Learned estimates of DFT results for real and hypothetical materials (not calculations)

ML-HSE06 + SOC gives the Al0.125Ga0.875As0.375Sb0.625/CdS1−xSex (x = 0.75) interface, pseudomorphic on GaSb(001) (remark: this method failed a lab check) an electron barrier from the first layer into the second of -0.39 eV.
ML-HSE06 + SOC gives the InP/GaAs1−xSbx (x = 0.5) interface, pseudomorphic on GaAs(001) (remark: this method failed a lab check) an electron barrier from the first layer into the second of 0.34 eV.
ML-HSE06 + SOC gives the Ge1−xSnx (x = 0.03125)/Si0.375Ge0.59375Sn0.03125 interface, pseudomorphic on Ge(110) (remark: this method failed a lab check) an electron barrier from the first layer into the second of 0.01 eV.
ML-HSE06 + SOC predicts that the ZnxCd1−xS (x = 0.375)/Ge interface, pseudomorphic on GaAs(001) (remark: this method failed a lab check) has an electron barrier from the first layer into the second of 0.28 eV.
ML-HSE06 + SOC gives the MgS1−xSex (x = 0.625)/MgS1−xTex (x = 0.4375) interface, pseudomorphic on InAs0.9375Sb0.0625(110) (remark: this method failed a lab check) an electron barrier from the first layer into the second of 0.29 eV.
ML-HSE06 + SOC predicts that AlAs0.9375Sb0.0625/Al0.625Ga0.375As0.5Sb0.5 on InP(001) (remark: this method failed a lab check) has an electron barrier from the first layer into the second of 0.44 eV.
ML-HSE06 + SOC gives Al0.375Ga0.625N/In0.125Al0.3125Ga0.5625N on AlN(0001) (remark: this method failed a lab check) an electron barrier from the first layer into the second of -0.53 eV.
ML-HSE06 + SOC predicts that the InxGa1−xAs (x = 0.75)/AlAs1−xSbx (x = 0.375) interface, pseudomorphic on AlSb(001) (remark: this method failed a lab check) has an electron barrier from the first layer into the second of 0.98 eV.
ML-HSE06 + SOC predicts that the InAs/InAs0.125P0.5Sb0.375 interface, pseudomorphic on MgTe(110) (remark: this method failed a lab check) has an electron barrier from the first layer into the second of 0.37 eV.
ML-HSE06 + SOC predicts that GaAs/Al0.9375Ga0.0625As0.375P0.625 on GaAs(001) (remark: this method failed a lab check) has an electron barrier from the first layer into the second of -0.16 eV.
ML-HSE06 + SOC gives the GaP1−xSbx (x = 0.625)/HgxMg1−xTe (x = 0.8125) interface, pseudomorphic on AlSb(001) (remark: this method failed a lab check) an electron barrier from the first layer into the second of -0.31 eV.
ML-HSE06 + SOC gives the InxAl1−xP (x = 0.1875)/HgxCd1−xSe (x = 0.6875) interface, pseudomorphic on Zn0.25Cd0.75Se(001) (remark: this method failed a lab check) an electron barrier from the first layer into the second of -1.11 eV.
ML-HSE06 + SOC predicts that the AlxGa1−xP (x = 0.5625)/Al0.4375Ga0.5625As0.625P0.375 interface, pseudomorphic on Zn0.5625Cd0.4375Se(001) (remark: this method failed a lab check) has an electron barrier from the first layer into the second of 0.26 eV.
ML-HSE06 + SOC gives the InxAl1−xAs (x = 0.125)/In0.4375Al0.3125Ga0.25P interface, pseudomorphic on InP(001) (remark: this method failed a lab check) an electron barrier from the first layer into the second of -0.08 eV.
ML-HSE06 + SOC gives the Ge/AlP interface, pseudomorphic on Ge(110) (remark: this method failed a lab check) an electron barrier from the first layer into the second of -0.27 eV.
ML-HSE06 + SOC predicts that In0.1875Al0.8125As0.8125Sb0.1875/InAs0.9375P0.0625 on In0.3125Al0.6875P(001) (remark: this method failed a lab check) has an electron barrier from the first layer into the second of -0.62 eV.